# Machine-learning estimates for possibly hypothetical materials

Within ML-r2SCAN+D4, Pb2ClF3 (P31m) is found to have a formation energy per atom of -2.31 eV/atom. C6H16FeN2O6P2 (P-1) was studied in ML-r2SCAN+rVV10, where its formation energy per atom equals -0.67 eV/atom. RuNi5SrO11 (C2/m) was studied in ML-DFT (r2SCAN), where its formation energy per atom equals -1.33 eV/atom. Au2Ga2ZnLa9 (Cm) was studied in ML-DFT (r2SCAN), where its formation energy per atom equals -0.48 eV/atom. ZnSiSb2 (P3m1) was studied in ML-r2SCAN+rVV10, where its formation energy per atom equals 0.14 eV/atom. MgRhZnGe (P63mc) was studied in ML-DFT (r2SCAN), where its formation energy per atom equals -0.46 eV/atom. Within ML-DFT (r2SCAN), Ta3Pd4AlTi2 (P-4m2) is found to have a formation energy per atom of -0.41 eV/atom. Ga2Al11P6S10 (Cc) was studied in ML-r2SCAN+rVV10, where its formation energy per atom equals -0.91 eV/atom.